{"compound": "TiTaIr2", "space_group": "P4/mmm", "system": "(102) surface", "method": "ML-DFT-r2SCAN", "adsorption energy of H by r2SCAN [eV]": -0.89}
{"compound": "GdFeC2 (gadolinium iron carbide)", "space_group": "Amm2", "system": "(010)-oriented surface", "method": "ML-RPBE", "adsorption energy of N by RPBE [eV]": -0.57}
{"compound": "Y3InO (yttrium indium oxide)", "space_group": "Pm-3m", "system": "(100)-oriented surface", "method": "ML-RPBE", "adsorption energy of H by RPBE [eV]": -0.79}
{"compound": "MgNi2In3", "space_group": "Fd-3m", "system": "(311) surface", "method": "an ML model of the study of adsorption in HSE06+D4 (starting from r2SCAN's structures)", "adsorption energy of CH3 by HSE06+D4 [eV]": 0.40}